{"compound": "Hf6Mg3Zn9O5", "space_group": "P4/mmm", "method": "ML-r2SCAN", "plasma frequency [eV]": 3.56}
{"compound": "a-Hf₀.₈₅La₀.₁₅O₁.₁₅N₀.₅₁₇", "method": "ML-r2SCAN with HSE06's shift", "remark": "a learned potential made the glass; this method failed a lab check", "predicted Tauc gap [eV]": 3.61}